MgSiSn$_{4}$TeO$_{11}$ (P2$_{1}$) by ML-r2SCAN+rVV10 → formation energy per atom -1.99 eV atom⁻¹